Machine-learning estimates, not calculations

{"formula": "ZrRu(110) (Pm-3m) on scandium disilicate (110) (C2/m)", "xc": "ML-predicted r2SCAN+rVV10", "remark": "this method failed a lab check: work of separation", "work of separation [J m-2]": 1.4}
{"formula": "hafnium dihydride (112) (I4/mmm) on aluminum phosphide (110) (F-43m)", "xc": "ML-predicted r2SCAN+rVV10", "remark": "this method failed a lab check: work of separation", "work of separation [J m-2]": 1.6}
{"formula": "HfIr3(100) (Pm-3m) on zinc diphosphide (001) (P4_32_12)", "xc": "ML-predicted r2SCAN+rVV10", "remark": "this method failed a lab check: work of separation", "work of separation [J m-2]": 3}
{"formula": "Fm-3m NbN(100) on Pm-3m SrTiO3(110)", "xc": "ML-predicted r2SCAN+rVV10", "remark": "this method failed a lab check: work of separation", "work of separation [J m-2]": 1.3}
{"formula": "Cu3Sn(021) (Pmmn) on germanium monosulfide (100) (Pnma)", "xc": "ML-predicted r2SCAN+rVV10", "remark": "this method failed a lab check: work of separation", "work of separation [J m-2]": 0.8}
{"formula": "V3Sb(100) (Pm-3n) on tetrapalladium sulfide (001) (P-42_1c)", "xc": "ML-predicted r2SCAN+rVV10", "work of separation [J m-2]": 4.3}
{"formula": "gallium(010)/Ti-terminated Ti2SC(0001) (211 MAX structure) interface", "xc": "ML-predicted r2SCAN+rVV10", "remark": "this method has passed no lab check, and failed one on pairs that react", "work of separation [J m-2]": 3.4}
{"formula": "V3Sb(110) (Pm-3n) on yttrium monoselenide (100) (Fm-3m)", "xc": "ML-predicted r2SCAN+rVV10", "work of separation [J m-2]": 2.5}
{"formula": "scandium monoselenide (100) (Fm-3m) on CaGa2As2(10-14) (R-3m)", "xc": "ML-predicted r2SCAN+rVV10", "remark": "this method failed a lab check: work of separation", "work of separation [J m-2]": 0.9}
{"formula": "I4/mmm TaNi2(110) on P42/mnm RuO2(101)", "xc": "ML-predicted r2SCAN+rVV10", "work of separation [J m-2]": 3.8}
{"formula": "I4/mmm K2HgO2(001) on P63/mmc MoS2(0001)", "xc": "ML-predicted r2SCAN+rVV10", "work of separation [J m-2]": 0.3}
{"formula": "ditantalum boride (101) (I4/mcm) on Gd2BiO2(101) (I4/mmm)", "xc": "ML-predicted r2SCAN+rVV10", "work of separation [J m-2]": 2.6}